{"compound": "Ca2LaGaTe5", "space_group": "Cmc21", "method": "ML-r2SCAN", "IIR of the strongest band [km/mol]": 493}
{"compound": "tetragonal Be2SmH7", "space_group": "P4_12_12", "method": "ML-r2SCAN", "IIR of the strongest band [km/mol]": 3541}
{"compound": "Cu2ScNbSe2S2", "space_group": "C2", "method": "ML-r2SCAN", "IIR of the strongest band [km/mol]": 478}
{"compound": "monoclinic Cr2ZnY2Cs3O10", "space_group": "Cm", "method": "ML-r²SCAN+U and HSE06", "IIR of the strongest band [km/mol]": 2036}
{"compound": "rhombohedral HgBPS", "space_group": "R3m", "method": "ML-r2SCAN", "IIR of the strongest band [km/mol]": 810}
{"compound": "triclinic AgBS2", "space_group": "P-1", "method": "ML-r²SCAN+rVV10 and r²SCAN", "IIR of the strongest band [km/mol]": 838}
{"compound": "cubic Ba7ZrB6O18", "space_group": "P2_13", "method": "ML-r2SCAN", "IIR of the strongest band [km/mol]": 6655}
{"compound": "monoclinic Hg2Zn3Sr2Sb2SeO3", "space_group": "Pc", "method": "ML-r²SCAN+rVV10 and r²SCAN", "IIR of the strongest band [km/mol]": 1241}
{"compound": "orthorhombic Ga8SiO14", "space_group": "Pmc2_1", "method": "ML-r2SCAN", "IIR of the strongest band [km/mol]": 1594}
{"compound": "monoclinic Ba3Se4O11", "space_group": "C2", "method": "ML-r2SCAN", "IIR of the strongest band [km/mol]": 1323}
{"compound": "monoclinic ScSbS4", "space_group": "C2/m", "method": "ML-r²SCAN+rVV10 and r²SCAN", "IIR of the strongest band [km/mol]": 1107}
{"compound": "tetragonal Al3AgP2Te2", "space_group": "P-4m2", "method": "ML-r²SCAN+rVV10 and r²SCAN", "IIR of the strongest band [km/mol]": 1414}